Estimated by a model fitted to DFT

ML-predicted r²SCAN+rVV10 predicts that Tc (101̄0) (P6₃/mmc)/W (111) (Im3̄m) has a work per unit area to separate the interface into two free surfaces of 5.3 J/m².
ML-predicted r²SCAN+rVV10 gives Nb₃S₄ (101̄0) (P6₃/m)/TiAl (101) (P4/mmm) a work per unit area to separate the interface into two free surfaces of 2.06 J/m².